formula; space group; functional; 589 nm birefringence
Mn₃ZrO₆; R3̄; ML-r2SCAN shifted to the HSE06 gap; 0.49
BeSe; Cmmm; ML-r2SCAN+rVV10 shifted to the HSE06 gap; 0.058
CsTlThSe3; P1; ML-r2SCAN+rVV10 shifted to the HSE06 gap; 0.217
RbAgScBr6; C2; ML-r2SCAN+rVV10 shifted to the HSE06 gap; 0.66
ordered Na₀.₂₅Rb₀.₅K₀.₂₅Cl; Cm; ML-r2SCAN+rVV10 shifted to the HSE06 gap; 0.0032
H₄C₇N₇F₁₀; C2; ML-r2SCAN+rVV10 shifted to the HSE06 gap; 0.40
ordered K₀.₅Rb₀.₅EuF₄; Pnma; ML-r2SCAN+U shifted to the HSE06 gap; 0.0082
ordered K₀.₅Li₀.₅FeCl₄; P1̄; ML-r2SCAN+U+rVV10 shifted to the HSE06 gap; 0.045
Li2BeCl4; Pnma; ML-r2SCAN shifted to the HSE06 gap; 0.0112
C₁₂H₁₈P₂O₂; P2₁/c; ML-r2SCAN+rVV10 shifted to the HSE06 gap; 0.172
C₄H₁₂BO; P1̄; ML-r2SCAN+rVV10 shifted to the HSE06 gap; 0.0225
BaScPO; Pmc21; ML-r2SCAN shifted to the HSE06 gap; 0.32
CaMnAl₂O₆; P3₁12; ML-r2SCAN+U shifted to the HSE06 gap; 0.064
Ba₂CaTa₂O₈; R3̄m; ML-r2SCAN shifted to the HSE06 gap; 0.038
Li₃Mg₂PaSe₆; C2/m; ML-r2SCAN+rVV10 shifted to the HSE06 gap; 0.096
SrAg₂GeO₄; P1̄; ML-r2SCAN shifted to the HSE06 gap; 0.074